# Surrogate-model predictions for real and hypothetical materials (not simulated directly)

ML-r2SCAN with HSE06 band edges gives substitutional vanadium on the Ta site in TaAlO$_4$ [#60] (remark: further charges may be stable) an ε(+/0) − E$_v$ of 0.94 eV. ML-HSE06 predicts that interstitial Sb in Y3Au3Sb4 [I-43d] (remark: further charges may be stable) has an ε(+/0) − E$_v$ of 0.92 eV. ML-r2SCAN with HSE06 band edges predicts that a missing Zr atom in ZrInCuO$_4$ [#74] (remark: further charges may be stable) has an ε(+/0) − E$_v$ of 0.35 eV. ML-r2SCAN with HSE06 band edges gives substitutional F on the O site in ZrBaO$_3$ [#140] (remark: further charges may be stable) an ε(+/0) − E$_v$ of 4.72 eV. ML-HSE06 gives substitutional P on the Si site in Ga$_3$Sr$_3$SbSi$_2$O$_{14}$ [#150] (remark: further charges may be stable) an ε(+/0) − E$_v$ of 4.98 eV. ML-HSE06 gives P on the Al site in ordered AlAs$_{0.75}$P$_{0.25}$ [#215] (remark: further charges may be stable) an ε(+/0) − E$_v$ of 1.35 eV. ML-r2SCAN with HSE06 band edges gives N on O's site in ScTaO4 [P2/c] (remark: further charges may be stable) an ε(+/0) − E$_v$ of 1.83 eV. ML-r2SCAN+rVV10 with HSE06 band edges gives substitutional Si on the Ga site in Ga$_2$Ag$_2$OSe$_3$ [#5] (remark: further charges may be stable) an ε(+/0) − E$_v$ of 1.32 eV. ML-HSE06 gives As on S's site in SiSeS [I212121] (remark: further charges may be stable) an ε(+/0) − E$_v$ of 0.72 eV. ML-DD-RSH-CAM predicts that a Sr interstitial in MnSrS$_2$ [#63] (remark: further charges may be stable) has an ε(+/0) − E$_v$ of 3.45 eV. ML-HSE06 predicts that interstitial O in GaNbO4 [C2/m] (remark: further charges may be stable) has an ε(+/0) − E$_v$ of 1.92 eV. ML-HSE06 gives substitutional Ni on the Mn site in Al$_2$MnO$_4$ [#227] (remark: further charges may be stable) an ε(+/0) − E$_v$ of 0.94 eV. ML-r2SCAN with HSE06 band edges predicts that F on O's site in Cs3IO5 [Cmcm] (remark: further charges may be stable) has an ε(+/0) − E$_v$ of 1.76 eV. ML-r2SCAN+rVV10 with HSE06 band edges gives substitutional F on the Se site in ordered BaSe$_{0.8}$S$_{0.2}$ [#71] (remark: further charges may be stable) an ε(+/0) − E$_v$ of 2.82 eV. ML-r2SCAN with HSE06 band edges gives substitutional Cl on the O site in V$_2$MgO$_6$ [#60] (remark: further charges may be stable) an ε(+/0) − E$_v$ of 2.53 eV. ML-HSE06 gives an Al interstitial in AlCa$_3$P$_3$ [#58] (remark: further charges may be stable) an ε(+/0) − E$_v$ of 1.55 eV. ML-HSE06 predicts that Sr on Ag's site in Ag2MgSiSe3S [Cm] (remark: further charges may be stable) has an ε(+/0) − E$_v$ of 1.89 eV. ML-DD-RSH-CAM gives substitutional vanadium on the Y site in ordered YGa$_{0.5}$Al$_{0.5}$O$_3$ [#14] (remark: further charges may be stable) an ε(+/0) − E$_v$ of 2.40 eV. ML-r2SCAN with HSE06 band edges predicts that substitutional Sr on the Ag site in ScAgCaS$_3$ [#11] (remark: further charges may be stable) has an ε(+/0) − E$_v$ of 1.50 eV. ML-DD-RSH-CAM gives a missing O atom in PtTl$_3$Sc$_3$Sr$_8$O$_{19}$ [#46] (remark: further charges may be stable) an ε(+/0) − E$_v$ of 2.27 eV. ML-DD-RSH-CAM predicts that a Cl interstitial in BaCl$_2$·H$_2$O [#62] (remark: further charges may be stable) has an ε(+/0) − E$_v$ of 3.37 eV. ML-DD-RSH-CAM gives interstitial N in Sr3U2N6 [C2/m] (remark: further charges may be stable) an ε(+/0) − E$_v$ of 1.22 eV. ML-HSE06 gives substitutional Ba on the Sr site in SrCN$_2$ [#166] (remark: further charges may be stable) an ε(+/0) − E$_v$ of 0.22 eV. ML-r2SCAN with HSE06 band edges predicts that a missing N atom in SnSr$_5$GeN$_6$ [#2] (remark: further charges may be stable) has an ε(+/0) − E$_v$ of 2.18 eV.